These calculated values have been blurred a little, so none is exact.

Approximate r2SCAN puts the W_sep (unrelaxed) for crystalline W3Cu on amorphous ZrO2 with 7 O/nm² between them (remark: a learned potential made the glass) at about 2.67 J m⁻².
What does approximate r2SCAN give for the W_sep (unrelaxed) of crystalline ReZr on amorphous Al2O3 with 2 O/nm² between them (remark: a learned potential made the glass)? 2.8 J m⁻².
If approximate r²SCAN+rVV10 is used for 1L HfSe2 in contact with Sb(0001), the resulting W_ad (unrelaxed) is 0.7 J m⁻².
The value we adopt for the approximate r²SCAN+rVV10 W_ad (unrelaxed) of 1L h-BN in contact with TiC(100) is about 0.2 J m⁻².
The approximate r2SCAN W_sep (unrelaxed) for the a-ZrO2/Ta3Zn interface (remark: a learned potential made the glass) is 2.88 J m⁻².
Within the approximate r2SCAN approximation, the W_sep (unrelaxed) for the a-SiO2/Mo3Ag interface (remark: a learned potential made the glass) takes the value about 0.7 J m⁻².
The value we adopt for the approximate r2SCAN W_sep (unrelaxed) of the a-HfO2/Sc3Mo interface (remark: a learned potential made the glass) is 3.52 J m⁻².
